Surrogate-model predictions

rhombohedral PtCoO2(01-12)/monoclinic BaBiO3(111) | ML-r2SCAN+rVV10 (remark: this method failed a lab check: work of separation) | ideal work of separation: 1.35 J/m^2
I4/mmm NbGa3(112) on Fm-3m InTe(111) | ML-r2SCAN+rVV10 | ideal work of separation: 1.36 J/m^2
P4/mmm MnPd(110) on Pmmn Cu3Sn(100) | ML-r2SCAN+rVV10 | ideal work of separation: 2.71 J/m^2
orthorhombic VB(111)/tetragonal Sr2ZnN2(110) | ML-r2SCAN+rVV10 (remark: this method failed a lab check: work of separation) | ideal work of separation: 1.88 J/m^2
P63/mmc Mo2GaC(0001) on Fm-3m KF(100) | ML-r2SCAN+rVV10 (remark: this method failed a lab check: work of separation) | ideal work of separation: 0.5 J/m^2
Cmcm TaB(001) on P4/mmm CuAu(110) | ML-r2SCAN+rVV10 | ideal work of separation: 3.48 J/m^2
TiSi2(001) (Fddd)/orthorhombic RuGa2(001) | ML-r2SCAN+rVV10 (remark: this method failed a lab check: work of separation) | ideal work of separation: 4.02 J/m^2
cubic Rh(111)/cubic Na(111) | ML-r2SCAN+rVV10 | ideal work of separation: 1.69 J/m^2
cubic Ni(111)/cubic Ir(100) | ML-r2SCAN+rVV10 | ideal work of separation: 5.21 J/m^2
hexagonal Er(10-10)/cubic MgCu2(100) | ML-r2SCAN+rVV10 | ideal work of separation: 2.69 J/m^2
rhombohedral LaCuO3(01-12)/tetragonal Pd4Se(100) | ML-r2SCAN+rVV10 | ideal work of separation: 2.52 J/m^2
cubic Ir3Ge7(100)/monoclinic Co2Al9(001) | ML-r2SCAN+rVV10 | ideal work of separation: 2.63 J/m^2
hexagonal Ti2AlC(0001)/rhombohedral CaSnO3(0001) | ML-r2SCAN+rVV10 (remark: this method failed a lab check: work of separation) | ideal work of separation: 4.15 J/m^2
orthorhombic ZrGe(001)/hexagonal WC(10-11) | ML-r2SCAN+rVV10 | ideal work of separation: 3.48 J/m^2
cubic La(111)/tetragonal MgGeP2(110) | ML-r2SCAN+rVV10 (remark: this method failed a lab check: work of separation) | ideal work of separation: 2.44 J/m^2
hexagonal MoC(10-10)/cubic LaN(100) | ML-r2SCAN+rVV10 (remark: this method failed a lab check: work of separation) | ideal work of separation: 1.73 J/m^2